Surrogate-model predictions:

Formula, Space group, System, Theory, Remark, Result
La2BAs3Rh4N2, F-43m, -, ML-r²SCAN, -, resistivity at 300 K 62 μΩ cm
"amorphous strontium-arsenic-selenium (27 at.% Sr, 20 at.% As and 53 at.% Se)", -, -, ML-r²SCAN+rVV10, a learned potential made the glass, density 4.61 g/cm³
RhSn2/AlP(001) contact, -, -, ML-r²SCAN with HSE06 band edges, this method failed a lab check, electron barrier 0.84 eV
Ca25B2P6Pb9N2, #99, (110)-oriented surface, ML-r²SCAN, -, surface energy 0.73 J/m²
Ac4N2Te2S, #12, calculated at 300 K, ML-r²SCAN+rVV10, -, isotopically pure lattice thermal conductivity 3.04 W/(m K)
MgAl2Si3Ir2Au6, #8, -, ML-r²SCAN, -, formation energy -0.40 eV per atom
Cd0.0625Mg0.9375Se/In0.75Al0.25As0.5625P0.4375 on GaAs(001), -, -, ML-HSE06 + spin-orbit coupling, this method failed a lab check, hole barrier from the first layer into the second -1.51 eV
Nb7As8RhSe4, Pm, -, ML-r²SCAN, -, resistivity at 300 K 109 μΩ cm